Surrogate-model predictions

Q: What does surrogate r2SCAN+rVV10 give for Sr(001) on Ta-ended TaN(10−12) (tungsten carbide structure) (remark: this method has passed no lab check, and failed one on pairs that react)?
A: The work of separation is 1.7 J/m².

Q: What does surrogate r2SCAN+rVV10 give for hexagonal Ti3Se4(10-10) on a cubic ScNiBi(110) substrate (remark: this method failed a lab check: work of separation)?
A: The work of separation is 1.2 J/m².

Task: estimate the surrogate r2SCAN+rVV10 result for inverse perovskite Ti3AlN(111) on a tetragonal TiAlN2(001) [rock salt (100)] substrate.
Answer: work of separation 3 J/m²

Task: estimate the surrogate r2SCAN+rVV10 result for orthorhombic cobalt monoboride (210) on a monoclinic Gd3BiO3(100) substrate (remark: this method failed a lab check: work of separation).
Answer: work of separation 1.8 J/m²

Q: What does surrogate r2SCAN+rVV10 give for R-3c LaAlO3(11-20) on F-43m CdSe(110)?
A: The work of separation is 0.8 J/m².

Q: What does surrogate r2SCAN+rVV10 give for orthorhombic iridium monosilicide (011) on a wurtzite-derived Zn2PN3(100) substrate (remark: this method failed a lab check: work of separation)?
A: The work of separation is 2 J/m².

Q: What does surrogate r2SCAN+rVV10 give for monoclinic niobium ditelluride (20-1) on a cubic lanthanum(111) substrate?
A: The work of separation is 2.2 J/m².

Task: estimate the surrogate r2SCAN+rVV10 result for titanium(0001) on a rock salt-structured niobium nitride (001) substrate (remark: this method has passed no lab check, and failed one on pairs that react).
Answer: work of separation 3.6 J/m²

Q: What does surrogate r2SCAN+rVV10 give for tetragonal cadmium tin phosphide (101) on an orthorhombic calcium orthostannate (010) substrate?
A: The work of separation is 1.2 J/m².

Q: What does surrogate r2SCAN+rVV10 give for tetragonal NbRu(101) on a tetragonal MnGa(001) substrate?
A: The work of separation is 4.2 J/m².

Q: What does surrogate r2SCAN+rVV10 give for R-3m HgIn(11-20) on C2/c ZnSiO3(110) (remark: this method failed a lab check: work of separation)?
A: The work of separation is 0.7 J/m².

Task: estimate the surrogate r2SCAN+rVV10 result for tetragonal pentamolybdenum trisilicide (110) on a rhombohedral diyttrium carbide (10-14) substrate.
Answer: work of separation 2.6 J/m²